Estimates for ideal, clean interfaces

molybdenum diphosphide (010) (Cmc2₁) on a PdCoO₂(011̄2) (R3̄m) substrate | surrogate r2SCAN+rVV10 | work of separation: 1.3 J/m²
diiridium phosphide (111) (Fm3̄m) on a silicon nitride (0001) (P6₃/m) substrate | surrogate r2SCAN+rVV10 (remark: this method failed a lab check: work of separation) | work of separation: 2.99 J/m²
SrPd₂(111) (Fd3̄m) on a lanthanum fluorosulfide (001) (P4/nmm) substrate | surrogate r2SCAN+rVV10 (remark: this method failed a lab check: work of separation) | work of separation: 1.26 J/m²
Cu3Au(111) on SiO2(100) (rutile structure) | surrogate r2SCAN+rVV10 (remark: this method failed a lab check: a work of adhesion's change between two substrates) | work of separation: 0.34 J/m²
FeNi₃(110) (Pm3̄m) on a silver aluminum telluride (110) (I4̄2d) substrate | surrogate r2SCAN+rVV10 (remark: this method failed a lab check: work of separation) | work of separation: 2.15 J/m²
potassium sulfate (100) (Pnma) on a gallium selenide (0001) (P6₃/mmc) substrate | surrogate r2SCAN+rVV10 | work of separation: 0.15 J/m²
Fm-3m ThN(111) on P63/mmc Er(10-10) | surrogate r2SCAN+rVV10 | work of separation: 3.05 J/m²
P2/c NiWO4(120) on P63/mmc Al5C3N(0001) | surrogate r2SCAN+rVV10 | work of separation: 1.29 J/m²
strontium(101̄0) (P6₃/mmc) on an indium arsenide (111)A (F4̄3m) substrate | surrogate r2SCAN+rVV10 (remark: this method failed a lab check: work of separation) | work of separation: 1.9 J/m²
Fd-3m Bi2Ru2O7(111) on P-3m1 MgCl2(0001) | surrogate r2SCAN+rVV10 (remark: this method failed a lab check: work of separation) | work of separation: 0.38 J/m²
VNi₃(001) (I4/mmm) on a Cu₃Au(100) (Pm3̄m) substrate | surrogate r2SCAN+rVV10 | work of separation: 4.24 J/m²
titanium disilicide (111) (Fddd) on a calcium(100) (Fm3̄m) substrate | surrogate r2SCAN+rVV10 | work of separation: 1.99 J/m²
molybdenum dioxide (101̄) (P2₁/c) on a lanthanum(0001) (P6₃/mmc) substrate | surrogate r2SCAN+rVV10 | work of separation: 3.02 J/m²
platinum monogermanide (101) (Pnma) on a gallium antimonide (111)A (F4̄3m) substrate | surrogate r2SCAN+rVV10 (remark: this method failed a lab check: work of separation) | work of separation: 1.4 J/m²
TcP₃(100) (Pnma) on a RuAl₂(101) (Fddd) substrate | surrogate r2SCAN+rVV10 | work of separation: 2.75 J/m²
gold(001)/lithium niobate (112̄0) | surrogate r2SCAN+rVV10 (remark: this method failed a lab check: a work of adhesion's change between two substrates) | work of separation: 0.67 J/m²
Ag₃Sn(100) (Pmmn) on a diplatinum silicide (112) (I4/mmm) substrate | surrogate r2SCAN+rVV10 | work of separation: 2.27 J/m²
V₃S(101) (I4̄2m) on a ditungsten carbide (010) (Pbcn) substrate | surrogate r2SCAN+rVV10 | work of separation: 5.08 J/m²
titanium digermanide (010) (Fddd) on a SrSn(010) (Cmcm) substrate | surrogate r2SCAN+rVV10 | work of separation: 0.99 J/m²
TmMg(110) (Pm3̄m) on a bismuth selenide (0001) (R3̄m) substrate | surrogate r2SCAN+rVV10 (remark: this method failed a lab check: work of separation) | work of separation: 2.3 J/m²
HfW₂(100) (Fd3̄m) on a cesium fluoride (100) (Fm3̄m) substrate | surrogate r2SCAN+rVV10 (remark: this method failed a lab check: work of separation) | work of separation: 1.06 J/m²
ruthenium aluminide (110)/strontium fluoride (111) | surrogate r2SCAN+rVV10 (remark: this method failed a lab check: a work of adhesion's change between two substrates) | work of separation: 0.49 J/m²
titanium monoboride (001) (Pnma) on a PrMg₂(100) (Fd3̄m) substrate | surrogate r2SCAN+rVV10 | work of separation: 3.6 J/m²
Nb₂B₃(010) (Cmcm) on a zinc selenide (110) (F4̄3m) substrate | surrogate r2SCAN+rVV10 (remark: this method failed a lab check: work of separation) | work of separation: 2.03 J/m²
Fm-3m Pd(100) on Fm-3m CaF2(110) | surrogate r2SCAN+rVV10 (remark: this method failed a lab check: work of separation) | work of separation: 0.63 J/m²
gallium arsenide (110) (F4̄3m) on a silicon(100) (Fd3̄m) substrate | surrogate r2SCAN+rVV10 | work of separation: 1.79 J/m²
silver(111) (Fm3̄m) on a disilicon dinitride oxide (100) (Cmc2₁) substrate | surrogate r2SCAN+rVV10 (remark: this method failed a lab check: work of separation) | work of separation: 1.74 J/m²
tungsten monoboride (001) (I4₁/amd) on a ZrRh₃(100) (Pm3̄m) substrate | surrogate r2SCAN+rVV10 | work of separation: 4.95 J/m²
Pnma SrHfO3(010) on P4/nmm AcOCl(001) | surrogate r2SCAN+rVV10 | work of separation: 0.77 J/m²
nickel monosilicide (001) (Pnma) on a strontium carbonate (101) (Pnma) substrate | surrogate r2SCAN+rVV10 (remark: this method failed a lab check: work of separation) | work of separation: 0.76 J/m²
cobalt(101̄0) (P6₃/mmc) on a Pt₃Te₄(0001) (R3̄m) substrate | surrogate r2SCAN+rVV10 | work of separation: 1.67 J/m²
P-3m1 MgBr2(0001) on P63/mmc Li3As(10-10) | surrogate r2SCAN+rVV10 | work of separation: 0.22 J/m²